Surrogate-model predictions

[ML-predicted r2SCAN+rVV10] P63/mmc GaS(0001) on F-43m InAs(110): interface separation energy = 0.21 J/m2
[ML-predicted r2SCAN+rVV10] CoSi₂(111)/Al₂TiO₅(010) interface (remark: this method failed a lab check: work of separation): interface separation energy = 1.15 J/m2
[ML-predicted r2SCAN+rVV10] TiW(110) [bcc (110)]/LaRu₂(110) interface: interface separation energy = 4.52 J/m2
[ML-predicted r2SCAN+rVV10] P63/mmc BN(0001) on I41/amd Mg2NF(001): interface separation energy = 0.41 J/m2